{"compound": "YReMg", "space_group": "Imma", "method": "ML-r²SCAN", "interband ε2 (1.25 eV)": 28}
{"compound": "ScMoCu4", "space_group": "F-43m, #216", "method": "ML-r²SCAN", "interband ε2 (1.25 eV)": 35}
{"compound": "Au2MnAl5", "space_group": "I4/mmm, #139", "method": "ML-r²SCAN", "interband ε2 (1.25 eV)": 35}
{"compound": "Sc2OPd5", "space_group": "Pbam", "method": "ML-r²SCAN", "interband ε2 (1.25 eV)": 12}
{"compound": "Ca3GaIr8", "space_group": "P3m1", "method": "ML-r²SCAN", "interband ε2 (1.25 eV)": 46}
{"compound": "Ba7YZr5Zn7B7", "space_group": "P4/mmm", "method": "ML-r²SCAN", "interband ε2 (1.25 eV)": 20}
{"compound": "Ag2Mo6Mg", "space_group": "C2/m, #12", "method": "ML-r²SCAN", "interband ε2 (1.25 eV)": 41}
{"compound": "NiCuAu6", "space_group": "I4/mmm, #139", "method": "ML-r²SCAN", "interband ε2 (1.25 eV)": 22}
{"compound": "ScNbRh3", "space_group": "Cmcm, #63", "method": "ML-r²SCAN", "interband ε2 (1.25 eV)": 34}
{"compound": "Sc8Sn", "space_group": "I4/mmm, #139", "method": "ML-r²SCAN", "interband ε2 (1.25 eV)": 28}
{"compound": "Mg4SbAg3", "space_group": "P4/mmm, #123", "method": "ML-r²SCAN", "interband ε2 (1.25 eV)": 31}
{"compound": "Mn2Ni3Pt3", "space_group": "I422", "method": "ML-r²SCAN", "interband ε2 (1.25 eV)": 34}